P4/nmm BiOBr(001) on F-43m InAs(100) was studied in ML-r2SCAN+rVV10 (remark: this method failed a lab check), where its ideal work of separation equals 0.29 J/m2.

Within ML-r2SCAN with HSE06 band edges, a ReO3/3C-SiC(001) stack (remark: this method failed a lab check) is found to have an n-type Schottky barrier height of 0.49 eV.

Within ML-r2SCAN meta-GGA, the Sr_Hf–Hf_Sr double antisite in monoclinic SrHfAs2O8 in C2/m (charge: 0) is found to have a formation energy of a close antisite pair of 3.31 eV.

Within ML-r2SCAN+rVV10, Ni(111) on PtSi(011) (MnP structure) (remark: this method failed a lab check) is found to have an ideal work of separation of 3.35 J/m2.

Within ML-r2SCAN meta-GGA, tetragonal MgZnSeO6 in P4/mmm is found to have a conduction-band effective mass of 0.46 m_0.

A substitutional oxygen impurity at the sulfur site (OS) in orthorhombic ZnAgPS4 in Pna21 (in the growth that favours it most) was studied in ML-r2SCAN with HSE06 band edges (remark: further charges may be stable), where its defect formation energy at mid-gap equals 0.58 eV.

The (100) surface of Cs4Li2Ge3Sb2Se10 in P21 (from the bulk band edges) was studied in ML-HSE06 hybrid DFT, where its E_vac − E_VBM equals 4.82 eV.

orthorhombic PdNiZnO4 in Imma was studied in ML-r2SCAN+U, where its estimated energy gap equals 0.28 eV.

Within ML-r2SCAN+rVV10, P213 ZrOS(110) on top of P21/m TiS3(001), fit 2 (remark: this method failed a lab check) is found to have an ideal work of separation of 0.34 J/m2.

Within ML-PBEsol + spin-orbit coupling, tetragonal Th3MnSi9Ru2 in I4mm is found to have a resistivity ρ at 300 K of 67 μΩ cm.

Within ML-HSE06 hybrid DFT, triclinic Co2SrSbF8 in P-1 is found to have an estimated energy gap of 0.05 eV.

Within ML-r2SCAN meta-GGA, monoclinic Mg2BN2Br in C2/c is found to have a static relative permittivity of 8.9.

Within ML-r2SCAN+D3, amorphous As48Al10Se42 (remark: a learned potential made the glass) is found to have an estimated band gap (tail states excluded) of 1.60 eV.

Within ML-r2SCAN meta-GGA, tetragonal Au20Ag3Ga2In5 in P-42m is found to have an estimated energy gap of 0.00 eV.

monoclinic PuHgO4 in P21/c was studied in ML-r2SCAN meta-GGA, where its conduction-band effective mass equals 3.3 m_0.

monoclinic RuMnLaSrO6 in Pc was studied in ML-r2SCAN+U, where its conduction-band effective mass equals 2.32 m_0.

R-3c Al2O3(01-12) deposited on P-4m2 CdZnTe2(100) [zincblende (110)] was studied in ML-r2SCAN+rVV10 with HSE06 band edges, where its valence band step from CdZnTe2 to Al2O3 equals -3.24 eV.

Within ML-r2SCAN meta-GGA, a neutral lutetium vacancy (VLu) in monoclinic Ru2Lu5O12 in C2/m (Lu-rich) is found to have a ΔE_f of 12.34 eV.

Within ML-TASK, Al2GeSb2 in P-42m is found to have an estimated energy gap of 0.73 eV.

Within ML-r2SCAN+rVV10, C17H15ClSe2Te in P-1 is found to have a hole effective mass m_h* of 5.9 m_0.

KCrTeO3·3H2O in P31c was studied in ML-r2SCAN meta-GGA, where its conduction-band effective mass equals 2.73 m_0.

Within ML-r2SCAN meta-GGA, MnHf deposited on amorphous Al2O3 (remark: a learned potential made the glass) is found to have an unrelaxed W_sep of 3.33 J/m2.

Within ML-r2SCAN+U, orthorhombic Y3LaBa4O10 in Pbam is found to have a heat of formation of -3.44 eV per atom.

Ca2Pd6Cu in C2/m was studied in ML-r2SCAN meta-GGA, where its heat of formation equals -0.48 eV per atom.